This document contains no calculations or measurements, only machine-learned estimates of what each named method would give. Some random noise has been added.

For reference, the estimated r2SCAN relaxed film-substrate work of separation for the Cu(111)/In2O3(0001) (corundum structure) stack with C at a dose of 2.5e14 cm^-2 between the layers (remark: not checked against measurements) is 1.2 J/m².
The value we adopt for the estimated r2SCAN solute segregation energy (energy with the dopant at its preferred interface site less that with it in the semiconductor) of the Zn_i defect at the buried interface of EuSi2 (ThSi2 type)-covered SiGe(001) (remark: an idealized interface) is -2.3 eV.
Estimated HSE06 pair dissociation energy (energy needed to split the neutral pair into isolated neutral defects) for Ge (Fd-3m) with the C-on-Ge substitution sitting right next to Mo at a site normally held by Ge: 1.2 eV.
Going by estimated HSE06, the binding energy (neutral pair relative to its separate neutral parts, positive if bound) for the nearest-neighbour configuration of substitutional Al on the La site and Zr at an interstitial site in hexagonal La2O3 should be 1.8 eV.
At the estimated HSE06 level, the pair binding energy for the nearest-neighbour pair of Zn at an interstitial site and Nb at an interstitial site in silicon (remark: all defects neutral) is 0.89 eV.
We consider an interstitial Al atom attached to a single P2V defect in silicon, for which the estimated HSE06 trapping energy (energy released when the neutral cluster binds one more neutral interstitial) is 5.6 eV.
The entry for the TiIr (relaxed from COD 1523519)/Ge(001) interface with interstitial Co (remark: an idealized interface) records the estimated r2SCAN interface segregation energy (referenced to the dopant inside the semiconductor, negative if the best interface site attracts it) as about -1.51 eV.
Turning to delafossite-type PtCoO2(01-12) coated with Co(0001), with F at 4.3 atoms per nm² at the boundary (remark: not checked against measurements), the estimated r2SCAN film-substrate work of separation (including relaxation, with the impurity remaining on the surface where it is more stable) amounts to 1.56 J/m2.
Based on estimated r2SCAN, the energy of segregation (dopant at the optimal interface site minus dopant in the semiconductor) for an interstitial W atom at the interface between HfIr3 (relaxed from COD 1522740) and Si(111) (remark: an idealized interface) is estimated at -2.4 eV.
The entry for WS2 (P63/mmc) with the S vacancy sitting right next to one La atom in place of a host W atom records the estimated HSE06 neutral binding energy (referenced to the two isolated neutral defects, positive if pairing is favoured) as 1.7 eV.
Note that the estimated r2SCAN energy of segregation (dopant at the optimal interface site minus dopant in the semiconductor) for an interstitial Mn atom at the plane of contact between Ca5Au3 and Ge(111) (remark: an idealized interface) is about -1.00 eV.
For the bulk-to-interface transfer energy (dopant energy at the best interface site minus that in the semiconductor) for a substitutional B atom at an interface site in the HfSi/SiGe(110) stack (remark: an idealized interface), the estimated r2SCAN value is -0.98 eV.
Going by estimated HSE06, the association energy (energy released on pairing, with all species neutral) for the nearest-neighbour pair of a single Hf atom replacing Si and one Cr atom in an interstitial position in SiGe, ordered as zinc blende (the real alloy is random) should be 0.68 eV.
